Approximate values: calculated results with some random noise added.

According to approximate DFT-HSE06, the binding energy (positive if they attract) (Fermi level at mid-gap) for a phosphorus–oxygen defect pair (P_N–O_N) in gallium mononitride equals about 0.27 eV.
Result for N on O's site next to Ti on Hf's site in HfO2 (Pca21) (remark: the host may rearrange around N_O–Ti_Hf(+5); the host may rearrange around N_O(+5); N_O(+5) may not be converged), approximate DFT-r2SCAN level, binding energy (positive if they attract) (N_O(+5) + Ti_Hf(0) → N_O–Ti_Hf(+5)): about 1.70 eV.
Checked the approximate DFT-HSE06 binding energy (positive if they attract) (C_O(+1) + v_O(+2) → C_O–v_O(+3)) for a vacancy–carbon defect pair (Va_O–C_O) in ferroelectric orthorhombic hafnium(IV) oxide and got 0.31 eV.
Using approximate PBE0, we find that the binding energy (positive if they attract) (Ga_Si(0) + K_i(+1) → Ga_Si–K_i(+1)) for a potassium–gallium defect pair (K_i–Ga_Si) in α-quartz silicon(IV) oxide (No. 154) is about 0.76 eV.
Using approximate PBE0, we find that the binding energy (positive if they attract) (Na_Ca(-1) + H_i(-1) → Na_Ca–H_i(-2)) for a hydrogen–sodium defect pair (H_i–Na_Ca) in calcium difluoride (No. 225) is about -0.5 eV.
We report the approximate DFT-r2SCAN binding energy (positive if they attract) (Y_Hf(-1) + Y_Hf(-1) → Y_Hf–Y_Hf(-2)) for an yttrium–yttrium defect pair (Y_Hf–Y_Hf) in o-hafnium(IV) oxide (No. 29) as -0.1 eV.
Question: For a silicon–hafnium defect pair (Si_Al–Hf_Al) in θ-aluminum(III) oxide, what is the binding energy (positive if they attract) (Hf_Al(-1) + Si_Al(-1) → Hf_Al–Si_Al(-2)) in approximate PBE0? Answer: 1.3 eV.
Result for a zinc–germanium defect pair (Zn_Ga–Ge_Ga) in β-gallium sesquioxide, approximate DFT-HSE06 level, binding energy (positive if they attract) (Fermi level at the host's own trapped hole's level): about -0.41 eV.
For the binding energy (positive if they attract) (C_Ga(+1) + Mg_Ga(-1) → C_Ga–Mg_Ga(0)) of a magnesium–carbon defect pair (Mg_Ga–C_Ga) in gallium mononitride, approximate DFT-HSE06 yields about 0.93 eV.
The approximate DFT-r2SCAN result for the binding energy (positive if they attract) (Ge_Al(-3) + La_Al(0) → Ge_Al–La_Al(-3)) of a lanthanum–germanium defect pair (La_Al–Ge_Al) in sapphire (aluminum(III) oxide) (remark: some electrons of Ge_Al–La_Al(-3) may be the host's own; some electrons of Ge_Al(-3) may be the host's own) is about 0.98 eV.
With exchange and correlation described by approximate DFT-HSE06, the binding energy (positive if they attract) (Al_Zr(0) + Ge_Zr(+1) → Al_Zr–Ge_Zr(+1)) for a germanium–aluminum defect pair (Ge_Zr–Al_Zr) in baddeleyite (zirconium(IV) oxide) (remark: the host may rearrange around Al_Zr–Ge_Zr(+1)) is 0.57 eV.
Q: What is the approximate PBE0 binding energy (positive if they attract) (v_Si(-3) + H_i(+1) → v_Si–H_i(-2)) for a hydrogen–vacancy defect pair (H_i–Va_Si) in α-quartz silicon(IV) oxide (No. 154) (remark: v_Si(-3) may not be converged)? A: 5.73 eV.
The approximate DFT-HSE06 binding energy (positive if they attract) (Si_In(+1) + Zn_Ga(-1) → Si_In–Zn_Ga(0)) for Si on In's site next to Zn on Ga's site in CuAu-I ordered InGaAs2 (P-4m2, an ordered alloy) is 0.11 eV.
Based on approximate PBE0, the binding energy (positive if they attract) (v_O(+2) + v_Zr(-4) → v_O–v_Zr(-2)) for a zirconium–oxygen divacancy (Va_Zr–Va_O) in zircon (ZrSiO4) (remark: v_Zr(-4) may not be converged) is estimated at about 3.74 eV.
At the approximate DFT-HSE06 level, the binding energy (positive if they attract) (C_As(-1) + Si_As(-1) → C_As–Si_As(-2)) for a silicon–carbon defect pair (Si_As–C_As) in c-boron monoarsenide is about -0.66 eV.
In approximate PBE0, the binding energy (positive if they attract) (Be_Ga(-1) + Zn_Ga(-1) → Be_Ga–Zn_Ga(-2)) associated with Be on Ga's site next to Zn on Ga's site in β-Ga2O3 (C2/m) is -0.36 eV.
